| Compound | Space group | Theory | Surface formation energy [J/m²] |
|---|---|---|---|
| tetragonal Li3CaPd2 (110) surface | P-42m | ML-r²SCAN | 0.73 |
| orthorhombic Re3InAs5Te (001) surface | Fmm2 | ML-r²SCAN | 0.97 |